Estimated by a model fitted to DFT

{"formula": "polar orthorhombic HfO2", "case": "Ta replacing a Hf atom paired with a Na interstitial", "xc": "ML-predicted HSE06", "binding energy (positive if they attract) (Ta_Hf(-4) + Na_i(+1) → Ta_Hf–Na_i(-3)) [eV]": 1.43}
{"formula": "α-GaN", "case": "Ag on Ga's site next to interstitial Cl", "xc": "ML-HSE06", "neutral-state association energy [eV]": 2.74}
{"formula": "zinc-blende ZnSe", "sg": "F-43m", "case": "Si_Zn-H_i complex", "xc": "surrogate HSE06", "binding energy (attraction positive) for Si_Zn(+2) + H_i(-1) → Si_Zn–H_i(+1) [eV]": 1.6}
{"formula": "germanium", "case": "complex of antimony replacing a germanium atom and an extra, interstitial nickel atom", "xc": "ML-estimated HSE06", "binding energy of the neutral pair [eV]": -0.07}